Neither calculated nor measured, every value below is a machine-learned model's estimate of what the named method would find. Some random noise has been added.

The predicted interface segregation energy for the C-on-Si substitution at the interface of ScP (relaxed from COD 2310238) on Si(001) (remark: an idealized interface), using surrogate r2SCAN, is about 0.7 eV.
Using surrogate r2SCAN, we find that the interfacial dopant segregation energy for PdGe on Ge(111) with the Pt_i defect at the interface (remark: an idealized interface) is about -1.7 eV.
In the surrogate HSE06 description of the 1NN complex of the B-on-W substitution with an added Ag atom on top of the layer in monolayer WSe2 (remark: all defects neutral), the binding energy is 2.1 eV.
This section concerns substitutional Mg with Ca occupying one Ge site as its nearest neighbour in Ge, whose defect binding energy (pair and separate parts all uncharged, positive means bound) in surrogate HSE06 is 2.3 eV.
The predicted interface segregation energy for a substitutional Al atom at the buried interface of Sn-covered SiGe(110) (remark: an idealized interface), using surrogate r2SCAN, is -0.7 eV.
For the 1NN complex of the Pt_Cd substitutional defect with one H atom in an interstitial position in zinc-blende CdTe (remark: all defects neutral), the surrogate HSE06 pair binding energy is 1.9 eV.
Within the surrogate HSE06 approximation, the neutral complex binding energy for the H_Ge substitutional defect and Hf on the Ge sublattice in adjacent positions in the SiGe lattice takes the value 2.1 eV.
The table lists the surrogate r2SCAN work of separation for the Au(001)/SiO2(101) (α-cristobalite structure) junction incorporating Cr at 2.4 atoms per nm² (remark: not checked against measurements) as about 0.2 J/m2.
The surrogate r2SCAN+rVV10 result for the relaxed separation work of Ir(001) bonded to lithium metasilicate-type Li2SiO3(100) with 8.7 atoms of F per square nanometre in between (remark: this method failed a lab check: a work of adhesion's change between two substrates) is about 0.92 J/m².
